Calculated results with some random noise added

Mo migration by the interstitial mechanism in HfO2 (Pca21) (polar orthorhombic, charge +2) was studied in approximate r2SCAN (remark: If the spin changes on the way, to 2 unpaired electrons, the barrier in r2SCAN could be as low as 2.79 eV; If the spin changes on the way, to 2 unpaired electrons, the barrier in HSE06 could be as low as 2.98 eV), where its migration barrier (along [1 0 0]) equals 3.11 eV.